Wherever a method is named below, the value is a machine-learned estimate of what it would give, not a calculation or measurement. Some random noise has been added.

With exchange and correlation described by estimated r2SCAN+rVV10, the relaxed film-substrate work of separation for δ-MoN-type MoN(10-11) coated with W(110), with 2.3e14 atoms/cm² of C at the boundary (remark: this method has passed no lab check, and failed one on pairs that react) is 4.74 J/m2.
For NbC(110) (rock salt structure) coated with Au(111), with an amount of S equivalent to 1 ML at the boundary (remark: not checked against measurements), the work of separation expected from estimated r2SCAN is 0.39 J/m2.
Based on estimated r2SCAN, the relaxed interfacial work of separation for the interface between Cr(110) and anti-CdI2-type Ta2C(0001) containing 3.3 B atoms per square nanometre (remark: not checked against measurements) is estimated at 5.7 J/m2.
Checked the estimated r2SCAN+rVV10 relaxed film-substrate work of separation for Cu(111) bonded to rock salt-type CaO(001) with H at a dose of 1.1e15 cm^-2 in between (remark: this method failed a lab check: a work of adhesion's change between two substrates) and got 0.9 J/m2.
What does estimated r2SCAN+rVV10 give for the work of separation (relaxed separated slabs minus the joined interface, per unit area, with the impurity on its preferred side) of the TiN(001)/TiSi2(111) (C49 structure) boundary decorated with 2.9 atoms of N per square nanometre (remark: this method has passed no lab check, and failed one on pairs that react)? about 1.6 J/m².
In estimated r2SCAN, the work of separation after relaxation associated with Ru(0001)/rock salt-type MgO(110) with 12.1 F atoms per square nanometre between film and substrate (remark: not checked against measurements) is about 1.46 J/m².
This section concerns Ag(001) on GeO2(100) (rutile structure) with C at a dose of 9.2e14 cm^-2 between them (remark: this method failed a lab check: a work of adhesion's change between two substrates), whose relaxed interfacial work of separation in estimated r2SCAN+rVV10 is 0.4 J/m².
The entry for RuAl(110) in contact with ScB2(10-11) (aluminium diboride structure) across an interface containing 7.2e14 H atoms per square centimetre (remark: not checked against measurements) records the estimated r2SCAN relaxed separation work as about 1.7 J/m2.
What does estimated r2SCAN give for the relaxed work of separation (cost per unit area of detaching the film, with the impurity on the more favourable face) of the Tl(0001)/sinoite-type Si2N2O(110) junction incorporating 8.9 atoms/nm² of C (remark: not checked against measurements)? about 1.0 J/m².
For a system consisting of baddeleyite-type ZrO2(-111) coated with Ni(001), with H at a coverage of 0.12 ML at the boundary (remark: not checked against measurements), the estimated r2SCAN relaxed work of separation (impurity left on the energetically preferred surface) is 1.1 J/m².
When the V(110)-on-bixbyite-type Y2O3(110) interface carrying S at 11.4 atoms per nm² (remark: this method failed a lab check: a work of adhesion's change between two substrates) is treated with estimated r2SCAN+rVV10, the work of separation (relaxed, with the impurity staying on whichever surface gives the lower energy) is 0.6 J/m².
The short answer is that the estimated r2SCAN+rVV10 relaxed film-substrate work of separation for the Pt(111)/O-ended PtCoO2(0001) (delafossite structure) interface with B at a coverage of 1/4 ML (remark: this method has passed no lab check, and failed one on pairs that react) is about 3.35 J/m2.
